| Formula | Symmetry | Functional | Room-temperature resistivity [μΩ-cm] |
|---|---|---|---|
| orthorhombic Sr4Ni4Pt5 | Pma2 | ML-r2SCAN | 34.8 |
| monoclinic LiNi2Al8 | P21/c | ML-PBEsol | 14.2 |
| hexagonal Hf6CoSi2 | P-62m | ML-r2SCAN | 69 |
| orthorhombic Sc2GaSi2 | Immm | ML-r2SCAN | 23.2 |
| orthorhombic Sr2Pt9Au | Cmmm | ML-r2SCAN | 22.3 |
| monoclinic ScHfSi2 | P21/m | ML-r2SCAN | 21.9 |
| tetragonal ThRuSi3 | I4mm | ML-PBEsol+SOC | 28.5 |
| trigonal Ti3V3Cu4C2 | P-3m1 | ML-r2SCAN | 89 |
| tetragonal HfNb4C4N | I4/mmm | ML-r2SCAN | 35.2 |
| monoclinic MgPd3Bi8 | P2/m | ML-PBEsol | 32.3 |
| tetragonal Ti5Te4 | I4/m | ML-PBEsol | 125 |
| Y4Bi2O5 | P21/m | ML-r2SCAN | 36.1 |
| Bi6Sb6Te5S5 | P4/mmm | ML-r2SCAN | 74 |
| cubic CuAgO2 | Fm-3m | ML-r2SCAN | 24.2 |
| tetragonal PtGeTe | P4/nmm | ML-r2SCAN | 31.5 |
| Rh2Ge | Pnma | ML-r2SCAN | 60 |